Machine-learning estimates, not calculations

F-43m BeTe(110) on C2/c Ta2O5(100) by estimated r²SCAN+rVV10 -> work of separation 0.6 J/m²
Fd-3m Mg2GeO4(110) with a Pna21 BiInO3(010) overlayer by estimated r²SCAN+rVV10 -> work of separation 2.76 J/m²
I-42d AgInSe2(110) with a R-3m RbDyS2(10-14) overlayer by estimated r²SCAN+rVV10 -> work of separation 0.58 J/m²
P-6m2 LiPd(10-11) on Fm-3m Au(111) by estimated r²SCAN+rVV10 -> work of separation 2.45 J/m²